Crystal, Symmetry, Functional, Result
Sr2Zr3O8, P21/c, ML-r2SCAN, electronic contribution to the dielectric constant from r2SCAN 3.76
Fr4Na2MoO6 (francium sodium molybdenum oxide), "P2_1/c, monoclinic", ML-HSE06, electronic contribution to the dielectric constant 3.54
CoV(P2O7)2, P1, ML-HSE06, electronic contribution to the dielectric constant 3.77
BaYAl3O7 (barium yttrium aluminum oxide), "Cmm2, orthorhombic", ML-r2SCAN, electronic contribution to the dielectric constant 3.05
ordered Cd0.5Zn0.5S, "P-4m2, tetragonal", ML-r2SCANh, electronic contribution to the dielectric constant 5.24
ordered Mg0.5Zn0.5Se, "I-42d, tetragonal", ML-r2SCAN, electronic contribution to the dielectric constant 5.16
Zn2LaTaN4 (zinc lanthanum tantalum nitride), "Pmn2_1, orthorhombic", ML-HSE06, electronic contribution to the dielectric constant 6.03
InAlNa3SiAs3, "P2_1, monoclinic", ML-r2SCAN, electronic contribution to the dielectric constant 9.0
ordered Cd0.75Mg0.25S, "P-43m, cubic", ML-r2SCAN, electronic contribution to the dielectric constant from r2SCAN 4.96
Gd6H12SeS2, "R-3m, rhombohedral", ML-r2SCAN and r2SCAN+rVV10, electronic contribution to the dielectric constant 7.07
PtS, P42/mmc, ML-r2SCAN, electronic contribution to the dielectric constant from r2SCAN 12.5
La2Bi4O9 (lanthanum bismuth oxide), "P2_1/c, monoclinic", ML-HSE06, electronic contribution to the dielectric constant 4.91
Hf3Te2O12, Ia-3d, ML-HSE06, electronic contribution to the dielectric constant 3.56
Mn3Ta3K6Po2Se18, "P-1, triclinic", ML-r2SCAN and r2SCAN+rVV10, electronic contribution to the dielectric constant 7.55
Na4Tl3InO8 (sodium thallium indium oxide), "R-3m, rhombohedral", ML-HSE06, electronic contribution to the dielectric constant 4.11
Cu2BeSiTe4, I-42m, ML-r2SCAN and PBEsol+U, electronic contribution to the dielectric constant 12.4
Fr2SbF8, C2/m, ML-HSE06, electronic contribution to the dielectric constant 2.04
Mn6Ra6Ba2Se15O5, "Pm, monoclinic", ML-HSE06, electronic contribution to the dielectric constant 6.84
Ca3SbAs, "Pmmn, orthorhombic", ML-r2SCAN, electronic contribution to the dielectric constant from r2SCAN 8.5
Cs3IO5, "Cmcm, orthorhombic", ML-r2SCAN, electronic contribution to the dielectric constant from r2SCAN 2.87
BaBi2As2O9, I4/mmm, ML-HSE06, electronic contribution to the dielectric constant 4.31
MnLaPO, "P4/nmm, tetragonal", ML-r2SCAN and HSE06, electronic contribution to the dielectric constant 7.73
Be2Li2NaCsF8, "P1, triclinic", ML-r2SCAN, electronic contribution to the dielectric constant 1.91
CuNO3, Cc, ML-HSE06, electronic contribution to the dielectric constant 3.34
SrCa2WO6 (strontium calcium tungsten oxide), "R-3, rhombohedral", ML-r2SCAN, electronic contribution to the dielectric constant 3.79
Sc4In2O9 (scandium indium oxide), "P-3c1, trigonal", ML-r2SCAN, electronic contribution to the dielectric constant 4.32
Na3Ca2Br7 (sodium calcium bromide), "I4/mmm, tetragonal", ML-r2SCAN, electronic contribution to the dielectric constant from r2SCAN 2.82
Al16Sc2AmAcO30, "P-1, triclinic", ML-HSE06, electronic contribution to the dielectric constant 3.21
HgFe2F8 (mercury iron fluoride), "C2, monoclinic", ML-r2SCAN+U and HSE06, electronic contribution to the dielectric constant 2.64
Ga2MnMgBa2F14, "P1, triclinic", ML-HSE06, electronic contribution to the dielectric constant 2.26
Mg10LiCs2Te4P5, "P4_2/nmc, tetragonal", ML-r2SCAN and r2SCAN+rVV10, electronic contribution to the dielectric constant 5.55
ScRhO3 (scandium rhodium oxide), "Pm-3m, cubic", ML-r2SCAN, electronic contribution to the dielectric constant from r2SCAN 8.7